Estimated by a model fitted to DFT

Within estimated DFT (r2SCAN), N migration by the interstitial mechanism in Ga2O3 (C2/m) (β-phase, charge -3) is found to have a migration barrier of 1.5 eV.

Within ML-estimated hybrid DFT (HSE06), Pd hopping between interstitial positions in diamond-cubic Si (#227) (charge state +2) is found to have a migration barrier of 0.68 eV.

Within ML-predicted hybrid DFT (HSE06), O-site S complexed with Y-site Nb in C-type O₃Y₂ (remark: shallow levels aren't counted) is found to have a (-2/-1) double acceptor level above the valence band of 5.61 eV.

Within estimated hybrid DFT (HSE06), Se on N's site next to interstitial vanadium (V, which isn't a vacancy) in wurtzite GaN (P63mc) is found to have a binding energy of the complex for Se_N⁺¹ + vanadiumᵢ⁺¹ -> (Se_N-vanadiumᵢ)⁺² (> 0 is attractive) of -0.36 eV.

Within surrogate DFT (r2SCAN), vacancy-mediated O diffusion on the Ni sublattice in fcc Ni (#225) is found to have a migration barrier of 1.01 eV.

Within ML-hybrid DFT (HSE06), F at an interstitial site complexed with a substitutional Ti atom in C (#227) is found to have a binding energy of the complex for Ti_C⁺¹ + Fᵢ⁻¹ + h⁺ -> (Ti_C-Fᵢ)⁺¹ (> 0 is attractive) of 2.61 eV.

Hf on In's site next to Si on Zn's site in InGaZnO4 (P2/m) (an ordered alloy) was studied in ML-predicted hybrid DFT (HSE06), where its binding energy of the complex for Fermi energy at the conduction band edge (> 0 is attractive) equals -0.39 eV.

Within ML-predicted hybrid DFT (HSE06), an O interstitial complexed with O-site I in monoclinic HfO₂ is found to have a binding energy of the complex for I_O⁺³ + Oᵢ⁺² -> (I_O-Oᵢ)⁺⁵ (> 0 is attractive) of 0.88 eV.

Sn-site Zr complexed with Sn-site W in tetragonal rutile O₂Sn was studied in surrogate hybrid DFT (HSE06) (remark: shallow levels aren't counted), where its (+1/+2) double donor level above the valence band equals 2.27 eV.

Within surrogate hybrid DFT (HSE06), B on Si's site next to interstitial F in 3C-SiC (F-43m) is found to have a binding energy of the complex for B_Si⁰ + Fᵢ⁺¹ -> (B_Si-Fᵢ)⁺¹ (> 0 is attractive) of 1.69 eV.

Mn on B's site next to interstitial H in h-BN (P63/mmc) was studied in ML-hybrid DFT (HSE06), where its binding energy of the complex for Mn_B⁰ + Hᵢ⁺¹ -> (Mn_B-Hᵢ)⁺¹ (> 0 is attractive) equals 1.49 eV.

Within surrogate hybrid DFT (HSE06), B on Al's site next to Se on N's site in wurtzite AlN (P63mc) is found to have a binding energy of the complex for neutral defects (> 0 is attractive) of 1.35 eV.